Estimates, from a fitted model

Columns: ML-estimated bulk modulus K [GPa]; ML-estimated energy of formation [eV/atom]; ML-estimated thermal conductivity [W m⁻¹ K⁻¹]; ML-estimated volume per atom [Å³]; ML-estimated Debye temperature Θ_D [K]
MnTl3S3 = 21.9, -0.53, 0.49, 26.0, 133
Mg0.99Ba0.01O2H2 = 41.2, -1.9, 15, 8.28, 576
Ag2SiP2 (I-42d, no. 122) = 83, -0.13, 1.6, 18.20, 266
SrSb2Co2 = 53, -0.46, 11, 21.1, 222
Co4Sb2O9 (P-3c1, no. 165) = 166, -1.5, 5.3, 10.97, 463
Zn0.6Ta0.4 = 165, -0.12, 21, 15.36, 341
Pr2Ti2O7 = 169, -3.6, 1.8, 12.41, 500
Ti3Si0.37Ge0.63C2 = 175, -0.9, 32, 12.16, 729